Estimates from a network trained on simulations for known or invented materials (not first-principles results)

formula, symmetry, functional, mean electron effective mass [m_e]
monoclinic Na3BN2, P21/c, ML-r²SCAN, 0.43
monoclinic Cd3Sn2Si4O14, C2/c, ML-r²SCAN, 1.14
tetragonal Li4Mn8Fe3GaO16, P-4m2, ML-r2SCAN+U, 0.46
orthorhombic BaSO4 (barium sulphate), Cmcm, ML-r²SCAN, 0.52
tetragonal BaCaS2, P4/nmm, ML-r2SCAN+rVV10, 0.46
tetragonal PbMn2F6, I4/mmm, ML-r²SCAN, 0.81
monoclinic Na3Cr(LaO3)(PO4), P21/m, ML-r2SCAN+U, 4.4
tetragonal Na3Rb2Br5, I4/mmm, ML-r2SCAN+rVV10, 0.36